Rough figures, taken from calculations and perturbed at random

4H-SiC, N on C's site next to O on C's site by approximate HSE06 => fixed-charge binding energy (q = +2) -0.35 eV
α-Al2O3, first-neighbour pair formed by the C-on-O substitution and Ge on the Al sublattice by approximate HSE06 => binding energy with pair and constituents neutral 4.22 eV
wurtzite GaN, C_Ga-F_i complex by approximate HSE06 (remark: C_Ga–F_i can rearrange into a lower defect; F_i can rearrange into a lower defect) => energy gain upon C_Ga(+1) + F_i(0) → C_Ga–F_i(+1) 1.31 eV
bixbyite In2O3 [Ia-3], F on O's site next to a vacancy of O by approximate HSE06 => binding energy (positive if they attract) (between neutral defects) 0.39 eV
HfO2 [Pca21], Ti on Hf's site next to a vacancy of Hf by approximate HSE06 (remark: the host may rearrange around Ti_Hf–v_Hf(0); Ti_Hf–v_Hf can rearrange into a lower defect; v_Hf(0) can rearrange into a lower defect; the host may rearrange around v_Hf(0); v_Hf can rearrange into a lower defect) => binding energy with pair and constituents neutral 0.52 eV
α-quartz SiO2, Sn on Si's site next to Sn on Si's site by approximate HSE06 => E_B (neutral) -0.62 eV
wurtzite ZnO, Li on Zn's site next to Si on Zn's site by approximate HSE06 (remark: Li_Zn probably holds its hole too weakly here) => binding energy (Fermi level at mid-gap) 1.22 eV
Hf0.5Zr0.5O2 in hafnia's polar orthorhombic form, with Hf and Zr in alternate (001) planes, 1NN complex of an empty Zr lattice site with the W_Hf substitutional defect by approximate HSE06 (remark: v_Zr(0) can rearrange into a lower defect; the host may rearrange around v_Zr(0); v_Zr can rearrange into a lower defect; a level of W_Hf–v_Zr may be missing) => binding energy in the neutral charge state 4.02 eV